Formula; Symmetry; Theory; Limiting efficiency of a 0.5-micrometre-thick solar cell based on the direct absorption spectrum [%]
SnIn2O4; P21/c; ML-r²SCAN shifted to the HSE06 gap; 11.6
Zn3InRhO6; R3m; ML-r²SCAN shifted to the HSE06 gap; 9.2
C13H8Cu2N3O4; C2/m; ML-r²SCAN+rVV10 shifted to the HSE06 gap; 1.2
RbPa(AsO4)2; I-4m2; ML-r²SCAN shifted to the HSE06 gap; 0.0
Sr4TiMo2O10; I4/m; ML-r²SCAN+U shifted to the HSE06 gap; 17.1
Pb7GeTe8; Fm-3m; ML-r²SCAN+rVV10 shifted to the HSE06 gap; 21.5
GaP6N11; Cmc21; ML-r²SCAN shifted to the HSE06 gap; 0.0
Na15Mg4Al7Sn4O30; P1; ML-r²SCAN shifted to the HSE06 gap; 0.0
Mn2Nb2O7; C2/m; ML-r²SCAN+U shifted to the HSE06 gap; 0.8
C4Li12N2O10As2V2; P21/c; ML-r²SCAN+U+rVV10 shifted to the HSE06 gap; 2.7
La2AgSn4HgF16; C2/c; ML-r²SCAN+U shifted to the HSE06 gap; 4.3
Sn(BF4)2; C2/m; ML-r²SCAN+rVV10 shifted to the HSE06 gap; 0.0